Source of all values: a machine-learned model estimating the named method's output, not calculations or measurements. Some random noise has been added.

We consider a dopant-vacancy complex of composition NSbV in diamond-cubic Ge (Fd-3m), for which the estimated HSE06 hybrid DFT cluster binding energy (isolated neutral vacancy and dopants minus the neutral cluster) is about 3.3 eV.
[estimated r²SCAN+rVV10] The work of separation after relaxation for Ag(001) in contact with MgF2(110) (rutile structure) across an interface containing an amount of Cl equivalent to 0.50 ML (remark: this method failed a lab check: a work of adhesion's change between two substrates) is 0.3 J m-2.
The estimated r²SCAN+rVV10 value of the work of separation (relaxed, with the impurity staying on whichever surface gives the lower energy) for Fe(110) on NiGe(011) (MnP structure) with S at an areal density of 1.9 nm^-2 trapped beneath the film (remark: this method has passed no lab check, and failed one on pairs that react) is about 2.7 J m-2.
With exchange and correlation described by estimated r2SCAN meta-GGA, the segregation energy per atom (most stable interface position minus a position inside the semiconductor) for a single Hf interstitial at the interface that Si(001) forms with Lu (hcp) (remark: an idealized interface) is -3.1 eV.
